Predictions of a model fitted to DFT for real and hypothetical materials:

With ML-r²SCAN+rVV10, we obtain for a-Se₄₉S₄₄Sb₇ (remark: a learned potential made the glass) a formation energy per atom (E_form) of 0.09 eV atom⁻¹.
Calculations on CuMo2Rh2F19 in Imm2 with ML-HSE06 hybrid DFT yield an estimated electronic band gap of 1.40 eV.
Calculations on monoclinic Pd₂Te₃Se in C2/m, no. 12 with ML-r²SCAN+rVV10 yield a plasma frequency of 3.90 eV.
With ML-r²SCAN+rVV10, we obtain for monoclinic Mg(Zr₂H₃O₂)₂·2H₂O in C2/c, no. 15 an estimated electronic band gap of 0.76 eV.
With ML-r²SCAN with HSE06's shift, we obtain for a-WO₃-ZrO₂ (40 mol% ZrO₂, balance WO₃) (remark: a learned potential made the glass; this method failed a lab check) an estimated optical band gap (Tauc) of 4.18 eV.
Calculations on a dilute Ga solute in P in Cmce with ML-r²SCAN+rVV10 yield an enthalpy of solution from the pure element of 0.54 eV.
With ML-r²SCAN+rVV10 with HSE06 band edges, we obtain for the rock-salt LiF(100)/rhombohedral LiTaO₃(112̄0) heterointerface a VBM of LiF relative to LiTaO₃ of -2.04 eV.
Calculations on Fe₅₆Co₂₃B₂₁ amorphous alloy with ML-r2SCAN meta-GGA (remark: a learned potential made the glass) yield a formation energy per atom (E_form) of 0.01 eV atom⁻¹.